Surrogate-model predictions

1. Cu3Au(111) on MoSi2(101) (molybdenum disilicide structure): estimated r2SCAN+rVV10 (remark: this method has passed no lab check, and failed one on pairs that react) reversible work per unit area to separate the interface into two free surfaces 3.2 J/m2